# Values estimated by a neural network for materials that may not exist

Q: What does ML-r²SCAN give for HfOAl2 (P4/mmm)?
A: The electronic DOS g(E_F) is 0.370 per eV per atom.

Q: What does ML-r²SCAN give for Hf2Zr4In3N3 (C2/c)?
A: The electronic DOS g(E_F) is 0.350 per eV per atom.

Q: What does ML-r²SCAN give for Zr5Fe2Si3Pd3Pb (P1)?
A: The electronic DOS g(E_F) is 0.465 per eV per atom.

Q: What does ML-r²SCAN give for ScW26 (Im-3m)?
A: The electronic DOS g(E_F) is 0.333 per eV per atom.